Output of a DFT surrogate for real and hypothetical materials (not simulated directly):

Crystal, Functional, Remark, Effective metal work function [eV]
crystalline NiPt on top of a-ZrO2, ML-r²SCAN, a learned potential made the glass; this method failed a lab check, 4.93
MgTa on amorphous HfSiO4 with 7 O/nm² between them, ML-r²SCAN, a learned potential made the glass; this method failed a lab check, 3.70
Ir3Ni on amorphous SiO2, ML-r²SCAN, a learned potential made the glass; this method failed a lab check, 4.79
"crystalline Ta3Ni on top of a-Al2O3, with 2 O/nm² at the interface", ML-r²SCAN, a learned potential made the glass; this method failed a lab check, 4.02
VTa on top of a-ZrO2, ML-r²SCAN, a learned potential made the glass; this method failed a lab check, 3.90
Pt3In on top of a-Al2O3, ML-r²SCAN, a learned potential made the glass; this method failed a lab check, 4.89
Zr3Al on amorphous HfO2, ML-r²SCAN, a learned potential made the glass; this method failed a lab check, 3.50
"SrZr on top of a-Al2O3, with 4.5 O/nm² at the interface", ML-r²SCAN, a learned potential made the glass; this method failed a lab check, 3.14
Ca on top of a-SiO2, ML-r²SCAN, a learned potential made the glass; this method failed a lab check, 2.97
HfCu on top of a-ZrO2, ML-r²SCAN, a learned potential made the glass; this method failed a lab check, 3.74
W3Sn on top of a-SiO2, ML-r²SCAN, a learned potential made the glass; this method failed a lab check, 4.41
Pd3Sb on top of a-ZrO2, ML-r²SCAN, a learned potential made the glass; this method failed a lab check, 4.61